{"compound": "CuI(110) (F-43m)/PbS(100) (Fm-3m) junction, fit 3", "method": "ML-r2SCAN+rVV10 with HSE06 band edges", "valence offset (film less substrate) [eV]": -0.10}
{"compound": "Zr3N4(101) (Pnma)/InGaSb2(112) (P-4m2) [zincblende (110)] junction", "method": "ML-r2SCAN+rVV10 with HSE06 band edges", "valence offset (film less substrate) [eV]": -1.28}
{"compound": "GeSe(001) (Pnma)/ZnF2(100) (P42/mnm) junction", "method": "ML-r2SCAN+rVV10 with HSE06 band edges", "valence offset (film less substrate) [eV]": 4.75}
{"compound": "PbCl2(001) (Pnma)/Ge(111) (Fd-3m) junction", "method": "ML-r2SCAN+rVV10 with HSE06 band edges", "valence offset (film less substrate) [eV]": -3.23}
{"compound": "CuAlO2(11-20) (P63/mmc)/ZnSe(110) (F-43m) junction", "method": "ML-r2SCAN+rVV10 with HSE06 band edges", "valence offset (film less substrate) [eV]": -0.27}
{"compound": "BaSiF6(11-20) (R-3m)/LiAlSi(110) (F-43m) junction", "method": "ML-r2SCAN+rVV10 with HSE06 band edges", "valence offset (film less substrate) [eV]": -7.04}
{"compound": "F-43m SiC(100) on F-43m GaAs(110)", "method": "ML-r2SCAN+rVV10 with HSE06 band edges", "valence offset (film less substrate) [eV]": -1.14}
{"compound": "InP(110) (F-43m)/BAsO4(100) (I-4) junction", "method": "ML-r2SCAN+rVV10 with HSE06 band edges", "valence offset (film less substrate) [eV]": 5.06}
{"compound": "Mg2SiO4(100) (Pnma)/SiB3(100) (Imma) junction", "method": "ML-r2SCAN+rVV10 with HSE06 band edges", "valence offset (film less substrate) [eV]": -3.26}
{"compound": "CeO2(111) (Fm-3m)/RuS2(100) (Pa-3) junction", "method": "ML-r2SCAN+rVV10 with HSE06 band edges", "valence offset (film less substrate) [eV]": -1.34}
{"compound": "SrSi6N8(110) (Imm2)/Ge(110) (Fd-3m) junction", "method": "ML-r2SCAN+rVV10 with HSE06 band edges", "valence offset (film less substrate) [eV]": -2.33}
{"compound": "P-3m1 BaMg2Sb2(10-11) on P-4m2 InGaSb2(100) [zincblende (110)], fit 2", "method": "ML-r2SCAN+rVV10 with HSE06 band edges", "valence offset (film less substrate) [eV]": -0.30}
{"compound": "I-4 ZnIn2Se4(100) on I-4 Cu2ZnSnS4(100)", "method": "ML-r2SCAN+rVV10 with HSE06 band edges", "valence offset (film less substrate) [eV]": -0.43}
{"compound": "F-43m BN(111)B on Pnma Mg2SiO4(100)", "method": "ML-r2SCAN+rVV10 with HSE06 band edges", "valence offset (film less substrate) [eV]": 3.12}
{"compound": "InGaN2(010) (Pmc21) [wurtzite (10-10)]/BaMg2As2(0001) (P-3m1) junction", "method": "ML-r2SCAN+rVV10 with HSE06 band edges", "valence offset (film less substrate) [eV]": -0.72}
{"compound": "MgO(100) (Fm-3m)/Pb2O3(100) (P21/c) junction", "method": "ML-r2SCAN+rVV10 with HSE06 band edges", "valence offset (film less substrate) [eV]": -0.30}
{"compound": "K2S(110) (Fm-3m)/LaRhO3(100) (Pnma) junction, fit 2", "method": "ML-r2SCAN+rVV10 with HSE06 band edges", "valence offset (film less substrate) [eV]": -0.87}
{"compound": "HfO2(100) (Pca21)/ScN(100) (Fm-3m) junction", "method": "ML-r2SCAN+rVV10 with HSE06 band edges", "valence offset (film less substrate) [eV]": -2.61}
{"compound": "Ba3GeO(010) (Pnma)/BaS(100) (Fm-3m) junction", "method": "ML-r2SCAN+rVV10 with HSE06 band edges", "valence offset (film less substrate) [eV]": 2.79}
{"compound": "SnF3(111) (Fm-3m)/TiO2(110) (P42/mnm) junction", "method": "ML-r2SCAN+rVV10 with HSE06 band edges", "valence offset (film less substrate) [eV]": 0.62}
{"compound": "SrWO4(001) (I41/a)/MgSe2(100) (Pa-3) junction", "method": "ML-r2SCAN+rVV10 with HSE06 band edges", "valence offset (film less substrate) [eV]": -3.30}
{"compound": "Fddd Ag2SO4(001) on Pmc21 AlGaN2(010) [wurtzite (10-10)], fit 3", "method": "ML-r2SCAN+rVV10 with HSE06 band edges", "valence offset (film less substrate) [eV]": -0.32}
{"compound": "P-4m2 Si3Ge(112) [diamond structure (110)] on I-42m Cu2ZnGeSe4(101)", "method": "ML-r2SCAN+rVV10 with HSE06 band edges", "valence offset (film less substrate) [eV]": 0.27}
{"compound": "SrMg2Sb2(0001) (P-3m1)/MgMoN2(10-12) (P63/mmc) junction", "method": "ML-r2SCAN+rVV10 with HSE06 band edges", "valence offset (film less substrate) [eV]": -0.36}
{"compound": "R-3m Sr3P2O8(01-12) on Fd-3m C(100), fit 3", "method": "ML-r2SCAN+rVV10 with HSE06 band edges", "valence offset (film less substrate) [eV]": -2.16}
{"compound": "HgCdTe2(100) (P-4m2) [zincblende (110)]/NaInSe2(11-20) (R-3m) junction, fit 2", "method": "ML-r2SCAN+rVV10 with HSE06 band edges", "valence offset (film less substrate) [eV]": 1.06}
{"compound": "KAs(001) (P212121)/MoSe2(0001) (P63/mmc) junction", "method": "ML-r2SCAN+rVV10 with HSE06 band edges", "valence offset (film less substrate) [eV]": 1.02}
{"compound": "MgCl2(0001) (P-3m1)/LuTaO4(010) (P2/c) junction", "method": "ML-r2SCAN+rVV10 with HSE06 band edges", "valence offset (film less substrate) [eV]": -0.29}
{"compound": "MnF2(100) (P42/mnm)/GdGaO3(001) (Pnma) junction, fit 2", "method": "ML-r2SCAN+rVV10 with HSE06 band edges", "remark": "4f levels left out", "valence offset (film less substrate) [eV]": 1.04}
{"compound": "ScN(100) (Fm-3m)/Cu2ZnSnS4(001) (I-4) junction, fit 2", "method": "ML-r2SCAN+rVV10 with HSE06 band edges", "valence offset (film less substrate) [eV]": 0.06}
{"compound": "CsS(011) (Immm)/Ba4Sb2O(001) (I4/mmm) junction", "method": "ML-r2SCAN+rVV10 with HSE06 band edges", "valence offset (film less substrate) [eV]": -1.52}
{"compound": "Pnma GdScO3(001) on R3m GeTe(11-20)", "method": "ML-r2SCAN+rVV10 with HSE06 band edges", "remark": "4f levels left out", "valence offset (film less substrate) [eV]": -3.13}